A fitted model's guesses for real and hypothetical materials:

[ML-HSE] TeSe5 [C2], N on Se's site (remark: further charges may be stable): transition level ε(+1/0) measured from the VBM = 0.09 eV
[ML-HSE] Cs3K9In3BAs8 [R-3], In vacancy (remark: further charges may be stable): transition level ε(+1/0) measured from the VBM = 0.91 eV
[ML-HSE] Al4C2SeS4 [P1], S on Al's site (remark: further charges may be stable): transition level ε(+1/0) measured from the VBM = 0.76 eV
[ML-DD-RSH-CAM] K2Zn(H2P2O7)2·2H2O [P-1], Al on Zn's site (remark: further charges may be stable): transition level ε(+1/0) measured from the VBM = 8.48 eV
[ML-r2SCAN with HSE06 band edges] C₁₃H₂₁NaO₄ [P1, No. 1], Hᵢ (remark: further charges may be stable): transition level ε(+1/0) measured from the VBM = 2.68 eV
[ML-DD-RSH-CAM] ThMg₄N₄ [P1̄, No. 2], v_{N} (remark: further charges may be stable): transition level ε(+1/0) measured from the VBM = 2.50 eV
[ML-HSE] Al₆In₅ScO₁₈ [Cm, No. 8], Oᵢ (remark: further charges may be stable): transition level ε(+1/0) measured from the VBM = 1.03 eV
[ML-r2SCAN+rVV10 with HSE06 band edges] Bi₄Mg₅Sr [P3̄m1, No. 164], Mgᵢ (remark: further charges may be stable): transition level ε(+1/0) measured from the VBM = 0.52 eV
[ML-r2SCAN+rVV10 with HSE06 band edges] SnSe [Pnma, No. 62], Sb_{Sn} (remark: further charges may be stable): transition level ε(+1/0) measured from the VBM = 0.98 eV
[ML-HSE] VYO₄ [Cmcm, No. 63], Rh_{V} (remark: further charges may be stable): transition level ε(+1/0) measured from the VBM = 1.59 eV
[ML-r2SCAN with HSE06 band edges] kotoite-type Mg₃B₂O₆, Pt_{O} (remark: further charges may be stable): transition level ε(+1/0) measured from the VBM = 2.73 eV
[ML-HSE] Be₄Hf₄Nd₂O₁₅ [P4̄3m, No. 215], I_{O} (remark: further charges may be stable; 4f levels left out): transition level ε(+1/0) measured from the VBM = 5.19 eV
[ML-HSE] MgBeSn2As4 [I-4], interstitial H (remark: further charges may be stable): transition level ε(+1/0) measured from the VBM = 1.02 eV
[ML-HSE] low-temperature Li₃AsO₄, v_{O} (remark: further charges may be stable): transition level ε(+1/0) measured from the VBM = 1.94 eV
[ML-DD-RSH-CAM] GaY₃O₆ [R3̄, No. 148], v_{O} (remark: further charges may be stable): transition level ε(+1/0) measured from the VBM = 4.80 eV
[ML-r2SCAN+rVV10 with HSE06 band edges] Sr₅BaAs₄ [C2/m, No. 12], Hᵢ (remark: further charges may be stable): transition level ε(+1/0) measured from the VBM = 0.53 eV
[ML-r2SCAN with HSE06 band edges] Ti₂Sr₃O₇ [Fmm2, No. 42], Oᵢ (remark: further charges may be stable): transition level ε(+1/0) measured from the VBM = 0.90 eV
[ML-HSE] AgFeO₃·H₂O [Pnma, No. 62], Hᵢ (remark: further charges may be stable): transition level ε(+1/0) measured from the VBM = 1.88 eV
[ML-r2SCAN with HSE06 band edges] Y2O3 [Ia-3], F on O's site (remark: further charges may be stable): transition level ε(+1/0) measured from the VBM = 5.03 eV
[ML-HSE] Mg2SiS4 [Fd-3m], interstitial Si (remark: further charges may be stable): transition level ε(+1/0) measured from the VBM = 1.90 eV
[ML-HSE] ScZn₃N₃ [R3̄, No. 148], Scᵢ (remark: further charges may be stable): transition level ε(+1/0) measured from the VBM = 2.04 eV
[ML-HSE] Ca4TeS3 [Pm-3m], S on Te's site (remark: further charges may be stable): transition level ε(+1/0) measured from the VBM = 0.01 eV
[ML-HSE] LaInN₂ [Pmc2₁, No. 26], O_{N} (remark: further charges may be stable): transition level ε(+1/0) measured from the VBM = 1.69 eV
[ML-HSE] CuTmBaS₃ [Cmcm, No. 63], v_{S} (remark: further charges may be stable; 4f levels left out): transition level ε(+1/0) measured from the VBM = 1.52 eV